Provenance: each value below was estimated by a machine-learned model emulating the named method, and none was calculated or measured. Some random noise has been added.

In estimated HSE06, the binding energy E_b (energy cost of separating the pair) for neutral defects associated with the Cl–Ga complex (Cl_i–Ga_Ge) in α-quartz germania (P3121) is 2.6 eV.
We report the estimated r²SCAN+rVV10 relaxed separation work (lower of the values for leaving the impurity on the film or on the substrate) for TaN-terminated TaN(11-21) (ε-TaN structure) coated with Ni(111), with hydrogen at 1.9 atoms per nm² at the boundary (remark: this method has passed no lab check, and failed one on pairs that react) as 3.2 J m⁻².
Turning to an interstitial zirconium atom at the buried interface of amorphous Al0.8Y0.2O1.5-covered Ge(100) (remark: an idealized interface; a learned potential made the glass), the estimated r2SCAN segregation energy amounts to -3.1 eV.
Estimated r²SCAN+rVV10 work of separation after relaxation for CoAl(110) on TaN(11-20) (ε-TaN structure) with a sheet density of 3.8e14 boron atoms per cm² where the two meet (remark: this method has passed no lab check, and failed one on pairs that react): about 2.4 J m⁻².
Going by estimated r2SCAN, the segregation energy for the Na_i defect at the junction of amorphous Y0.6B0.4O1.5 and Si(100) (remark: an idealized interface; a learned potential made the glass) should be -3.0 eV.
The table lists the estimated HSE06 interstitial trapping energy for interstitial aluminum held at a complex of one vacancy and two C on adjoining lattice sites in Ge (remark: all defects neutral) as 5.8 eV.
The estimated r²SCAN+rVV10 number for the work of separation of the RuAl(110)-on-WC-terminated W2C(110) (ζ-Fe2N type) interface carrying carbon at 10.0 atoms per nm² (remark: this method has passed no lab check, and failed one on pairs that react) is 3.4 J m⁻².
The estimated r2SCAN bulk-to-interface segregation energy for the Be_Ge substitutional defect located at the Ge(100)/Sc boundary (remark: an idealized interface) is -1.2 eV.
Entry for interstitial Hf next to interstitial Mn in ZrSiO4 (I41/amd): estimated HSE06 E_b (positive if bound) for neutral defects = about 0.53 eV.
Estimated r²SCAN+rVV10 | Ag(111) on WSi2(001) (molybdenum disilicide type) with 6.1 atoms/nm² of oxygen between them (remark: this method has passed no lab check, and failed one on pairs that react) | work of adhesion (energy per area to part the interface into relaxed surfaces, leaving the impurity where the energy is lower) | 1.08 J m⁻²
Property: relaxed work of separation; system: Cr(110) on ZrN(110) (rock salt type) with 1.4e15 boron atoms per square centimetre where the two meet (remark: this method has passed no lab check, and failed one on pairs that react); estimated r²SCAN+rVV10 value: 4.6 J m⁻².
Based on estimated r²SCAN+rVV10, the relaxed work of separation for the K(110)/MoC(10-11) (tungsten carbide type) interface with 1.83 ML of nitrogen (remark: this method has passed no lab check, and failed one on pairs that react) is estimated at about 2.0 J m⁻².
Going by estimated HSE06, the association energy (positive if bound) for neutral pair from neutral constituents for a complex of a Fe interstitial and substitutional As in diamond cubic silicon should be 0.13 eV.
Applied to the Hfᵢ–Au_Ge pair in zinc-blende GeSi (an ordered alloy), estimated HSE06 gives the pairing energy (positive if bound) for neutral pair from neutral constituents as 2.02 eV.
The relaxed work of separation (cost per unit area of detaching the film, with the impurity on the more favourable face) obtained with estimated r2SCAN for Ta(110) bonded to YAlO3(100) (orthorhombic perovskite type) with a sheet density of 3.9e14 boron atoms per cm² in between (remark: not checked against measurements) is about 1.55 J m⁻².
